Surrogate-model predictions for known or invented materials:

ML-DFT-r2SCAN predicts that V12Ta2P7 (P-6) has a net magnetization of 0.030 T.

ML-DFT-r2SCAN gives Al4Ga2CuLa (R-3m) (remark: probably metallic, and in good metals electrons carry most of the heat) a κL,min of 0.93 W/m-K.

ML-DFT-r2SCAN predicts that BaSiF6 (Fm-3m) has a κL,min of 0.744 W/m-K.

ML-DFT-r2SCAN gives Y6PAu2S3 (P-4m2) a N(EF) of 0.515 per eV per atom.

ML-DFT-r2SCAN gives Au2Mg5 (Ibam) an average sound speed v_avg of 2.19 km/s.

ML-r2SCAN+U and HSE06 gives SnCo2H3P3O9 (Cm) a total integrated IR intensity of 11408 km/mol.

ML-r2SCAN+rVV10 gives Ge5OTe4 (P-3) a predicted minimum direct band gap of 0.67 eV.

ML-DFT-r2SCAN predicts that Pd2ZnB6 (C2/m) has an ε2 at 633 nm of 16.6.

ML-DFT-r2SCAN gives BaMg3B2O6F2 (P-3) (300 K) a phononic thermal diffusivity of 1.33 mm²/s.

ML-DFT-r2SCAN predicts that Zn3Ag2Ni (Cmmm) has an αs (opaque sample) of 24.7 %.

ML-r2SCAN+U predicts that Mn2SiTeF6 (Fdd2) has a predicted minimum direct band gap of 2.92 eV.

ML-r2SCAN+U predicts that CuSnInO3 (R3m) has a crystal density of 6.34 g/cm³.